According to ML-r²SCAN, hexagonal B4 Er1 Nb1 (#191) has a room-temperature resistivity of 8 μΩ-cm. At the ML-r²SCAN level, Ba2SnZn (Amm2) shows a predicted energy band gap of 0.0 eV. According to ML-r²SCAN, NaTaGeO5 (Pnma) has a G of 54 GPa. According to ML-r²SCAN+rVV10, Pd(111) on ScB2(10−11) (aluminium diboride structure) (remark: this method failed a lab check) has a W<sub>sep</sub> of 4.1 J m-2.